Predictions of a model fitted to DFT for possibly hypothetical materials:

| Formula | Space group | System | Method | Remark | Result |
|---|---|---|---|---|---|
| BaLaCu2As2 | P-3m1 | (01-12) surface | ML-DFT-r2SCAN | - | work function φ 2.91 eV |
| largely disordered IrSc/ZrO2 interface | - | - | ML-DFT-r2SCAN | a learned potential made the glass | ideal work of separation with unrelaxed surfaces 4.77 J m⁻² |